According to ML-HSE06, Ge2SiSe4 [P2_1/c, #14] has a predicted VBM–CBM gap of 2.25 eV.
According to ML-HSE06, Cs5Ti2F13 [Cm, #8] has a predicted VBM–CBM gap of 5.76 eV.
At the ML-G0W0 with spin-orbit coupling level, RbIn3O5 [Pnma, #62] shows a predicted VBM–CBM gap of 3.50 eV.
According to ML-HSE06, BeAl6Zn3In2O16 [I-42d, #122] has a predicted VBM–CBM gap of 4.83 eV.
According to ML-GW (G0W0 from HSE06), Cd3Al2Se6 [R3, #146] has a predicted VBM–CBM gap of 3.06 eV.
At the ML-HSE06 level, CuIn2Al2F15 [P-1, #2] shows a predicted VBM–CBM gap of 3.63 eV.
At the ML-HSE06 level, C3H4CuN3S [P-1] shows a predicted VBM–CBM gap of 3.78 eV.
According to ML-GW (G0W0 from HSE06), SrCa2Y2Mn4O18 [Pnna, #52] has a predicted VBM–CBM gap of 2.09 eV.
At the ML-HSE06 level, Sr7CuTa32O88 [P312, #149] shows a predicted VBM–CBM gap of 3.41 eV.
According to ML-HSE06, BiSbBr6 [C2, #5] has a predicted VBM–CBM gap of 2.99 eV.
According to ML-HSE06, Ba4SrGe5O15 [Cm, #8] has a predicted VBM–CBM gap of 4.66 eV.
According to an ML model of an optimally tuned hybrid with spin-orbit coupling, MgCdSe2 [I-42d] has a predicted VBM–CBM gap of 3.16 eV.